amorphous Si-Ca-Al-O-N (cation ratio Si:Ca:Al = 58:37:5, N/(N+O) = 0.59); ML-r2SCAN+rVV10 (remark: a learned potential made the glass); Young's modulus (Y) 125 GPa
amorphous Ge–Sb–Te (9 at.% Ge, 3 at.% Sb and 88 at.% Te); ML-r2SCAN+rVV10 (remark: a learned potential made the glass); Young's modulus (Y) 19.3 GPa
amorphous Ge–Sb–Te–S (35 at.% Ge, 14 at.% Sb, 18 at.% Te and 33 at.% S); ML-r2SCAN+rVV10 (remark: a learned potential made the glass); Young's modulus (Y) 27.6 GPa
amorphous Ta–N (68 at.% Ta and 32 at.% N, 2.550 g/cc); ML-r2SCAN+rVV10 (remark: a learned potential made the glass); Young's modulus (Y) 273 GPa
amorphous Fe–N–H (32 at.% Fe, 45 at.% N and 23 at.% H, 1.985 g/cc); ML-r2SCAN+rVV10 (remark: a learned potential made the glass); Young's modulus (Y) 100 GPa
amorphous ZnWInOx (Zn:W:In = 67:19:14); ML-r2SCAN+rVV10 (remark: a learned potential made the glass); Young's modulus (Y) 78 GPa
Fe–Mg–B glass (53 at.% Fe, 10 at.% Mg and 37 at.% B); ML-r2SCAN (remark: a learned potential made the glass; the modulus is about 15% above a fully relaxed glass's); Young's modulus (Y) 185 GPa
amorphous WSnZrOx (W:Sn:Zr = 49:37:14); ML-r2SCAN+rVV10 (remark: a learned potential made the glass); Young's modulus (Y) 64 GPa